Learned estimates of DFT results for materials that may not exist (not first-principles results).

NiRh (space group P4/nmm), (110) surface by an ML model of the study of adsorption in HSE06 (starting from r2SCAN's structures) => E_ads of OH (HSE06) 0.01 eV
AlMo/amorphous SiO₂ by ML-r²SCAN (remark: a learned potential made the glass; this method failed a lab check) => effective work function of the metal on the dielectric 3.97 eV
Be₅CaP₄ (space group P2/m, No. 10), Ca vacancy (V_{Ca}) by ML-HSE06 (remark: further charges may be stable) => (0/−1) defect level above the top of the valence band 0.03 eV
monolayer ZrNCl on ZrTe2 by ML-r2SCAN+rVV10 with HSE06 band edges (remark: this method failed a lab check) => electron injection barrier 0.40 eV
O₆Sc₃Tm (space group P1̄, No. 2) by ML-r2SCANh (remark: without LO-TO splitting) => highest phonon wavenumber at q = 0 (without LO–TO splitting) 692 cm^-1
Y2Hf2Ta2N (space group I4/mmm), neutral N vacancy, N-rich by ML-r²SCAN => energy of formation 4.20 eV
C₂₄H₂₈N₄O₄ (space group P1̄, No. 2), (110) slab, from the bulk band edges by ML-HSE06 => ionization potential (IP) 6.10 eV
Ag₃Sn/amorphous Al₂O₃ by ML-r²SCAN (remark: a learned potential made the glass) => W_sep (unrelaxed) 0.45 J/m²